Estimated by a model fitted to DFT

Task: estimate the ML-r²SCAN+rVV10 result for Fm-3m LiF(100) on Pbcm PbO(100).
Answer: ideal work of separation (W_sep) 0.29 J m⁻²

Task: estimate the ML-r²SCAN+rVV10 result for Pm-3m HoHg(110) grown on F-43m ScPdSb(110) (remark: this method failed a lab check: work of separation).
Answer: ideal work of separation (W_sep) 2.15 J m⁻²

Q: What does ML-r²SCAN+rVV10 give for P6/mmm TiB2(10-12) grown on I4/mmm SrGa4(112)?
A: The ideal work of separation (W_sep) is 2.58 J m⁻².

Task: estimate the ML-r²SCAN+rVV10 result for CuZn(110) on top of β-gallia-type Ga2O3(010) (remark: this method failed a lab check: a work of adhesion's change between two substrates).
Answer: separation work 1.72 J m⁻²

Q: What does ML-r²SCAN+rVV10 give for P6/mmm LaZn5(0001) grown on P63/mmc Ti2GaC(0001)?
A: The ideal work of separation (W_sep) is 4.18 J m⁻².

Task: estimate the ML-r²SCAN+rVV10 result for Pbcn V2C(110) grown on Fm-3m ZrB12(110).
Answer: ideal work of separation (W_sep) 5.87 J m⁻²

Q: What does ML-r²SCAN+rVV10 give for Fm-3m BaO(100) on P21/m HfSe3(101)?
A: The ideal work of separation (W_sep) is 0.4 J m⁻².

Q: What does ML-r²SCAN+rVV10 give for Cmc21 ZrGeTe4(010) on Pnma LaRhO3(001)?
A: The ideal work of separation (W_sep) is 0.72 J m⁻².

Task: estimate the ML-r²SCAN+rVV10 result for P63/mmc Co(0001) grown on P63/mmc BaAgSb(10-12) (remark: this method failed a lab check: work of separation).
Answer: ideal work of separation (W_sep) 1.74 J m⁻²

Q: What does ML-r²SCAN+rVV10 give for Pnma Co2Si(101) on Im-3m V(111)?
A: The ideal work of separation (W_sep) is 5.27 J m⁻².

Q: What does ML-r²SCAN+rVV10 give for I4/mmm In(001) grown on I41/a AgTcO4(001) (remark: this method failed a lab check: work of separation)?
A: The ideal work of separation (W_sep) is 0.7 J m⁻².

Q: What does ML-r²SCAN+rVV10 give for Pnnm CuSe2(010) grown on P4/nmm LaCuOSe(100) (remark: this method failed a lab check: work of separation)?
A: The ideal work of separation (W_sep) is 0.53 J m⁻².

Q: What does ML-r²SCAN+rVV10 give for C2/m TaAs2(10-1) grown on P-3m1 PtTe2(0001)?
A: The ideal work of separation (W_sep) is 0.51 J m⁻².

Task: estimate the ML-r²SCAN+rVV10 result for Ni(111) on top of LaGaO3(100) (remark: this method failed a lab check: a work of adhesion's change between two substrates).
Answer: separation work 1.68 J m⁻²

Task: estimate the ML-r²SCAN+rVV10 result for Pnma PtSi(101) on P63/mmc Mo2GaC(10-10).
Answer: ideal work of separation (W_sep) 1.91 J m⁻²

Task: estimate the ML-r²SCAN+rVV10 result for Pnma ZrGe(001) grown on Fm-3m Pt(111).
Answer: ideal work of separation (W_sep) 3.8 J m⁻²